Estimated by a model fitted to DFT

At the ML-predicted HSE06 level, Ta occupying one Hf site in the first coordination shell of an extra Li atom between lattice sites in monoclinic HfO2 shows a complex binding energy for total charge +1 of 0.18 eV.
According to ML-HSE06, a complex of B occupying one Si site and the Pd-on-Si substitution at nearest-neighbour separation in diamond cubic Si has an energy gain upon B_Si(-1) + Pd_Si(+2) → B_Si–Pd_Si(+1) of 0.71 eV.
At the ML-predicted HSE06 level, interstitial F beside an Al atom occupying a Si site in 4H-SiC (P63mc) shows an association energy for Al_Si(-1) + F_i(-1) → Al_Si–F_i(-2) of -0.27 eV.
According to surrogate HSE06, the S_O-Fe_i pair in alpha-quartz SiO2 (P3221) has a binding energy (positive if they attract) (S_O(+1) + Fe_i(+1) → S_O–Fe_i(+2)) of 0.36 eV.
At the estimated HSE06 level, the In_Al-Y_Al pair in wurtzite AlN shows a pair binding energy at total charge +1 of -0.07 eV.
At the estimated HSE06 level, the Be_i defect with the Al_Ge substitutional defect as its nearest neighbour in diamond-cubic Ge shows a binding energy (positive if they attract) (between neutral defects) of 0.89 eV.
At the ML-HSE06 level, a nearest-neighbor pair of a F interstitial and C replacing a Ga atom in α-GaN shows a binding energy (positive if they attract) (C_Ga(+1) + F_i(0) → C_Ga–F_i(+1)) of 1.74 eV.
According to surrogate HSE06, Sn at a site normally held by Zr directly beside one Ta atom in place of a host Zr atom in monoclinic ZrO2 has a binding energy of the neutral pair of 0.44 eV.